Machine-learning estimates, not calculations

Calculations on a nearest-neighbor Be$_\text{Ge}$–N$_\text{O}$ pair in α-quartz GeO$_2$ [P3$_1$21] with ML-estimated HSE06 (remark: shallow levels aren't counted) yield a (+3/+2) CTL below the CBM of 4.76 eV.
With surrogate HSE06, we obtain for a nearest-neighbor F$_\text{O}$–Re$_\text{Mg}$ pair in cubic MgO [Fm$\bar{3}$m] (remark: shallow levels aren't counted) a (+1/0) CTL below the CBM of 1.31 eV.
Calculations on a nearest-neighbor Nb$_\text{Zr}$–Na$_\text{i}$ pair in monoclinic ZrO$_2$ with ML-predicted HSE06 (remark: shallow levels aren't counted) yield a (+2/+1) CTL below the CBM of 1.64 eV.
Calculations on a nearest-neighbor C$_\text{B}$–Sn$_\text{B}$ pair in zinc-blende BN with surrogate HSE06 (remark: shallow levels aren't counted) yield a (0/-2) CTL below the CBM of 0.26 eV.
With surrogate HSE06, we obtain for a nearest-neighbor Ag$_\text{Ge}$–F$_\text{i}$ pair in alpha-Ge (remark: shallow levels aren't counted) a (0/-1) CTL below the CBM of 0.47 eV.
Calculations on a nearest-neighbor Cd$_\text{In}$–Cl$_\text{i}$ pair in bixbyite In$_2$O$_3$ [Ia$\bar{3}$] with surrogate HSE06 (remark: shallow levels aren't counted) yield a (+1/0) CTL below the CBM of 2.18 eV.
Calculations on a nearest-neighbor Mg$_\text{Sn}$–N$_\text{i}$ pair in romarchite (SnO) with surrogate HSE06 (remark: shallow levels aren't counted) yield a (+1/-1) CTL below the CBM of 0.39 eV.
With ML-HSE06, we obtain for a nearest-neighbor Ge$_\text{Ga}$–Mn$_\text{Ga}$ pair in wurtzite GaN (remark: shallow levels aren't counted) a (+2/+1) CTL below the CBM of 2.79 eV.
Calculations on Cl on O's site next to Ti on Hf's site in HfSiO4 [I41/amd] with ML-predicted HSE06 (remark: shallow levels aren't counted) yield a (-1/-3) CTL below the CBM of 0.41 eV.
Calculations on a nearest-neighbor Li$_\text{Al}$–N$_\text{i}$ pair in 2H-AlN with surrogate HSE06 (remark: shallow levels aren't counted) yield a (-1/-2) CTL below the CBM of 1.83 eV.
With surrogate HSE06, we obtain for C on O's site next to Sr on Al's site in alpha-Al2O3 [R-3c] (remark: shallow levels aren't counted) a (+2/+1) CTL below the CBM of 5.65 eV.
Calculations on Al on Hf's site next to interstitial Na in monoclinic HfO2 [P21/c] with surrogate HSE06 (remark: shallow levels aren't counted) yield a (+1/0) CTL below the CBM of 5.07 eV.